Learned estimates of DFT results for possibly hypothetical materials:

[ML-r2SCAN] Ba₃Pt₃Pd₈ (Immm, no. 71): resistivity times mean free path along best axis = 17.3 ×10⁻¹⁶ Ω m²
[ML-r2SCAN] Mn₂CrAg₃SnAu₄ (P4/mmm, no. 123): resistivity times mean free path along best axis = 13.5 ×10⁻¹⁶ Ω m²
[ML-r2SCAN] V₂AlBi (P4/mmm, no. 123): resistivity times mean free path along best axis = 18.7 ×10⁻¹⁶ Ω m²
[ML-r2SCAN] La₂PtGa₃ (Pmm2, no. 25): resistivity times mean free path along best axis = 16.2 ×10⁻¹⁶ Ω m²
[ML-r2SCAN] BaYCu₂Au₂ (P3̄m1, no. 164): resistivity times mean free path along best axis = 12.4 ×10⁻¹⁶ Ω m²
[ML-r2SCAN] BaFeRuGe₂ (I4̄m2, no. 119): resistivity times mean free path along best axis = 25.3 ×10⁻¹⁶ Ω m²
[ML-r2SCAN] K₆ZnIn₅ (Cmmm, no. 65): resistivity times mean free path along best axis = 29.5 ×10⁻¹⁶ Ω m²
[ML-r2SCAN] Ti₂NbRu₃ (P4/mmm, no. 123): resistivity times mean free path along best axis = 13.1 ×10⁻¹⁶ Ω m²
[ML-r2SCAN] LaCu₄Zn₈ (I4/mmm, no. 139): resistivity times mean free path along best axis = 12.3 ×10⁻¹⁶ Ω m²
[ML-r2SCAN] CaIn₅Mn (P4/mmm, no. 123): resistivity times mean free path along best axis = 14.7 ×10⁻¹⁶ Ω m²
[ML-r2SCAN] Ti₉Al₂Ga₂Cu₂ (P1̄, no. 2): resistivity times mean free path along best axis = 18.7 ×10⁻¹⁶ Ω m²
[ML-r2SCAN] Mg2La3Si4 (P21/c): resistivity times mean free path along best axis = 39.2 ×10⁻¹⁶ Ω m²